Machine-learning estimates:

ML-DFT (r2SCAN) run on La16Si20Ge3 (C2/m) finished: predicted energy gap = 0.0 eV
ML-HSE06 with spin–orbit coupling run on interface of GaP0.1875As0.8125 with AlP0.875As0.125 on a (001) AlAs0.125P0.875 substrate (remark: this method failed a lab check) finished: barrier height for holes going from GaAs0.8125P0.1875 to AlAs0.125P0.875 = 1.1 eV
ML-DFT (r2SCAN) run on V4Cu2O (Fd-3m), one copper and one vanadium atom with their lattice sites swapped, charge: 0 finished: site-exchange energy for two neighboring atoms = 0.9 eV
ML-r2SCAN+rVV10 run on a-Si21.4Ca14.3Y6.3O41.2N16.8 (remark: a learned potential made the glass) finished: Young's modulus of elasticity = 100 GPa
ML-DFT (r2SCAN) run on amorphous zinc tungsten phosphorus hafnium oxide (Zn0.57W0.22P0.16Hf0.05O1.73) (remark: a learned potential made the glass) finished: low-frequency dielectric constant = 11
ML-r2SCAN+rVV10 run on NaTlCaCl4 (Imma) finished: effective mass of electrons = 0.9 mₑ
ML-DFT (r2SCAN) run on indium in copper at 550 K finished: grain-boundary segregation free energy ΔG_seg = -0.6 eV
ML-r2SCAN+rVV10 run on a-S-Ge-Sb (46 at.% Ge and 7 at.% Sb, balance S) (remark: a learned potential made the glass) finished: Young's modulus of elasticity = 36 GPa
ML-hybrid DFT (HSE06) run on InZrSbO6 (P42nm), (110) face, from the bulk band edges finished: valence band maximum below the vacuum level = 8.7 eV
ML-HSE06 with spin–orbit coupling run on Al0.3125Ga0.6875Sb/Zn0.375Cd0.1875Mg0.4375S0.375Se0.625 on AlAs0.375Sb0.625(001) (remark: this method failed a lab check) finished: barrier height for electrons going from Al0.3125Ga0.6875Sb to Zn0.375Cd0.1875Mg0.4375S0.375Se0.625 = -0.4 eV
ML-r2SCAN+rVV10 run on C4H14Ac5NO11 (P-1) finished: effective mass of electrons = 2.4 mₑ
ML-DD-RSH-CAM run on Ba2GeTe2Se2 (P21/m), B substituting for Ge (remark: further charges may be stable) finished: donor level (+/0) above Ev = 0.2 eV
ML-DFT (r2SCAN) run on Cr5BeSb2 (I4/mcm), (332) surface finished: E_vac − EF = 4.2 eV
ML-HSE06 on a learned potential's paths run on Sr2ZnSb2 (Ibam), Zn migration by the vacancy mechanism, charge: 2, path: the easiest finished: activation energy for migration = 1.2 eV
ML-r2SCAN+rVV10 run on LiTiHf2 (Pbcm), (010) face finished: E_vac − EF = 3.5 eV
ML-r2SCAN with hybrid band edges run on a-In0.7Mg0.3O1.16N0.13/Si stack (remark: a learned potential made the glass; this method failed a lab check) finished: electron tunneling barrier = -1.1 eV
ML-r2SCAN+rVV10 run on Au(001) deposited on TiSi2(001) (C54 type) (remark: this method failed a lab check) finished: interfacial work of separation = 2.8 J m⁻²
ML-r2SCAN with HSE06 band edges run on yttrium orthovanadate (I41/a), S substituting for O, at the defect's most favorable μ limit (remark: further charges may be stable) finished: formation energy (EF = Eg/2) = 2.1 eV
ML-hybrid DFT (HSE06) run on La3NS3 (Pnma), N vacancy (remark: further charges may be stable) finished: donor level (+/0) above Ev = 2.2 eV
ML-DFT (r2SCAN) run on Ti5Si3 on GaN(000-1) finished: areal energy density of the interface = 0.4 J m⁻²
ML-r2SCAN+rVV10 with HSE06 band edges run on Fm-3m Al(100) on P-3m1 HfS2(0001) (remark: this method failed a lab check) finished: n-type Schottky barrier height = 0.2 eV
an ML model of a dielectric-dependent hybrid with spin–orbit coupling run on Ca0.5Pb0.5Zr0.5Ge0.5O3/LaAl0.5Sc0.5O3 on NaTaO3(001) (remark: this method failed a lab check) finished: barrier height for electrons going from Ca0.5Pb0.5Zr0.5Ge0.5O3 to LaAl0.5Sc0.5O3 = 0.8 eV
ML-r2SCAN+rVV10 run on Ca3La3Tl4Zn2Au6 (Cm) finished: predicted energy gap = 0.0 eV
ML-DFT (r2SCAN) run on CuIn2O2(AsO4) (C2/c), (001) face finished: surface energy = 0.7 J m⁻²
ML-hybrid DFT (HSE06) run on MgCd3O4 (P-43m), interstitial H (remark: further charges may be stable) finished: donor level (+/0) above Ev = 1.8 eV
ML-DFT (r2SCAN) run on VPd2 on top of CdSe(0001) finished: areal energy density of the interface = 0.6 J m⁻²
ML-DFT (r2SCAN) run on Ag2Pd5 (C2/c), (101) face finished: E_vac − EF = 5.0 eV
ML-r2SCAN+rVV10 with HSE06 band edges run on BaLaAgSe2O (Cmcm), Ag vacancy (remark: further charges may be stable) finished: donor level (+/0) above Ev = 0.2 eV
ML-r2SCAN+rVV10 run on Li2PbPuBr8 (P-1) finished: effective mass of electrons = 18 mₑ
ML-HSE06 with spin–orbit coupling run on interface of Ge0.0625Si0.9375 with Hg0.125Zn0.875S0.0625Se0.9375 on a (001) Si substrate (remark: this method failed a lab check) finished: barrier height for electrons going from Si0.9375Ge0.0625 to Hg0.125Zn0.875S0.0625Se0.9375 = 0.1 eV
ML-DD-RSH-CAM run on GaAlSb2 (I-42d), Mg on Ga's site (remark: further charges may be stable) finished: acceptor level (0/−) above Ev = 0.0 eV
ML-r2SCAN+rVV10 run on In(101) deposited on β-YF3-type YF3(111) (remark: this method failed a lab check) finished: interfacial work of separation = 0.4 J m⁻²